Estimates, from a fitted model

Table. ML-estimated direct band-gap energy [eV].
SrGa0.02In1.98S4: 3.44
Te₁.₉₈S₀.₀₂Br: 1.21
Ir₀.₇Sn₀.₃O₂ (P4₂/mnm): 0.91
BiSe₀.₁S₀.₉I: 1.59
Eu₃Ge₂Ag₂O₈: 2.29
CeSbS₃: 1.28
Rb₃PrBi₂Br₁₂: 3.62
(CH₃NH₃)₃Cu₂I₉: 1.75
NaPrTe2S6: 2.16
Mn₁.₄₆V₀.₅₄O₃: 2.03
AlSe: 3.05
Ag₁.₈Cr₁.₂Se₂: 0.79
BiSe₀.₅₂S₀.₄₈I: 1.44
In3S2Br5AuN: 2.43
LaMoN₃: 1.91
Cs₂KBi(IBr₂)₂: 3.04
TmB₂N₃: 3.76
K₂AgBiBr₁.₈I₄.₂: 2.23
Si₀.₀₄₆Ge₀.₉₄₅Sn₀.₀₀₇₆Al₀.₀₀₁₃ (Fd3̄m): 0.89
Ir₀.₉Rh₀.₁P₃As₃: 1.18
(ZrH₃OH₃)₃Bi₂Br₉: 2.76